Machine-learning estimates for real and hypothetical materials (not calculations):

[ML-r2SCAN] MnFe2Ir3 [P4/mmm]: volume-specific absorption cross-section σ_abs/V of a small sphere in H₂O (400–700 nm) = 8.54 μm²/μm³
[ML-r2SCAN] Ag2HfIrO5 [P1]: volume-specific absorption cross-section σ_abs/V of a small sphere in H₂O (400–700 nm) = 7.12 μm²/μm³
[ML-r2SCAN] Ge2IrLa3 [Pnma]: volume-specific absorption cross-section σ_abs/V of a small sphere in H₂O (400–700 nm) = 13.5 μm²/μm³
[ML-r2SCAN] ordered ZnGa0.8Al0.2 [Pmmn]: volume-specific absorption cross-section σ_abs/V of a small sphere in H₂O (400–700 nm) = 4.28 μm²/μm³